In place of calculations or measurements, all entries below give a machine-learned model's estimate of what the named method would yield. Some random noise has been added.

For the work of separation (relaxed, with the impurity staying on whichever surface gives the lower energy) of Al3Sc(111) deposited over 1.2e15 Cl atoms per square centimetre on B-ended aluminium diboride-type VB2(0001) (remark: not checked against measurements), ML-r2SCAN yields 0.04 J/m2.
Question: For the nearest-neighbour pair of the Br-on-Ge substitution and the Mg_Ge substitutional defect in Ge (Fd-3m) (remark: all defects neutral), what is the pairwise binding energy in ML-HSE06? Answer: about 2.6 eV.
Method: ML-r2SCAN+rVV10; property: relaxed adhesion energy (work per area to split the interface, minimized over which surface keeps the impurity); structure: the Cr(110)/baddeleyite-type HfO2(-111) junction incorporating Ti at 11.5 atoms per nm² (remark: this method failed a lab check: a work of adhesion's change between two substrates); value: 2.6 J/m2.
The short answer is that the ML-r2SCAN segregation energy (negative when the best interface site is more stable than a site inside the semiconductor) for the Pt_i defect at the interface of amorphous Ga0.7La0.3O1.5 on Si(001) (remark: an idealized interface; a learned potential made the glass) is about -0.2 eV.
Question: For one B atom in place of a host N atom adjacent to F substituting for O in orthorhombic Si2N2O (remark: all defects neutral), what is the pair binding energy in ML-HSE06? Answer: 4.3 eV.
Turning to the H-on-Sb substitution with a single vanadium atom replacing Ga as its nearest neighbour in zinc-blende GaSb, the ML-HSE06 binding energy (cost of moving the two defects far apart, all species neutral) amounts to 1.3 eV.
Checked the ML-HSE06 defect-pair binding energy (all species neutral, positive for attraction) for Fe at an interstitial site next to one Ru atom in place of a host Zr atom in ZrO2 and got 4.9 eV.
Note on Ag(111) deposited over Mg at a dose of 6.5e14 cm^-2 on Mo-ended Mo2B(001) (CuAl2 structure) (remark: not checked against measurements): relaxed separation energy per unit area with ML-r2SCAN is about 2.05 J/m².
The ML-r2SCAN prediction for the segregation energy (energy change on moving the dopant from inside the semiconductor to its most stable interface site) of interstitial Li at the interface that Si(110) forms with WGe2 (MoSi2 type) (remark: an idealized interface) is -0.3 eV.
In this work, the neutral-pair binding energy (positive when the pair is more stable than its separate neutral parts) for rutile GeO2 containing Ru on the Ge sublattice and substitutional As on the O site as nearest neighbours at the ML-HSE06 level is 1.4 eV.
Question: For the Sb_Ge substitutional defect paired with an interstitial Mn atom at nearest-neighbour distance in SiGe, what is the pair binding strength (energy by which the neutral pair lies below its separate neutral constituents) in ML-HSE06? Answer: 0.26 eV.
The short answer is that the ML-HSE06 pairing energy (isolated neutral defects minus neutral pair, positive if bound) for the Zr_i defect and the Pt interstitial on neighbouring sites in germanium is 1.0 eV.
